Properties predicted by machine learning for materials that may not exist (not calculations).

Q: What does ML-hybrid DFT (HSE06) give for C₂₆H₁₀F₂N₄S₂ (space group P1̄, #2)?
A: The predicted band gap is 1.71 eV.

Task: estimate the ML-hybrid DFT (HSE06) result for SrSiSe₄ (space group P1̄, #2).
Answer: predicted band gap 2.29 eV

Task: estimate the ML-hybrid DFT (HSE06) result for SrGdZnTe₃ (space group Cmcm, #63).
Answer: predicted band gap 0.05 eV

Task: estimate the ML-hybrid DFT (HSE06) result for Er₇Bi₁₀Se₁₇ (space group P3̄m1, #164) (remark: 4f levels left out).
Answer: predicted band gap 0.00 eV

Task: estimate the ML-GW (G₀W₀@r²SCAN) result for AlO(BrO3) (space group P63/m).
Answer: predicted band gap 7.19 eV

Q: What does ML-GW (G₀W₀@r²SCAN) give for Nd₂SmTl₃Se₆ (space group Immm, #71) (remark: 4f levels left out)?
A: The predicted band gap is 2.19 eV.

Q: What does ML-hybrid DFT (HSE06) give for MgAc₂O₄ (space group P3₁21, #152)?
A: The predicted band gap is 4.80 eV.

Task: estimate the ML-hybrid DFT (HSE06) result for Fe₃MoO₆ (space group R3̄, #148).
Answer: predicted band gap 1.18 eV

Task: estimate the ML-HSE06+D3 result for GeS (space group Cmc2₁, #36).
Answer: predicted band gap 1.41 eV

Task: estimate the ML-hybrid DFT (HSE06) result for Na₂ZnPu₃O₁₂ (space group R3̄m, #166).
Answer: predicted band gap 2.50 eV

Task: estimate the ML-hybrid DFT (HSE06) result for SrGeP2 (space group C2/c).
Answer: predicted band gap 1.55 eV

Task: estimate the ML-hybrid DFT (HSE06) result for Na₂MgGe (space group P6₃/mmc, #194).
Answer: predicted band gap 0.17 eV

Q: What does ML-hybrid DFT (HSE06) give for Nd₂Hf₂O₇ (space group Fd3̄m, #227) (remark: 4f levels left out)?
A: The predicted band gap is 5.45 eV.

Task: estimate the ML-hybrid DFT (HSE06) result for VInFe₆NiH₆F₁₅ (space group C2, #5).
Answer: predicted band gap 2.65 eV

Q: What does ML-hybrid DFT (HSE06) give for Rb₃BaSb₃Pb₂ (space group C2, #5)?
A: The predicted band gap is 0.81 eV.

Task: estimate the ML-hybrid DFT (HSE06) result for WSi₂N₄ (space group P6₃/mmc, #194).
Answer: predicted band gap 2.69 eV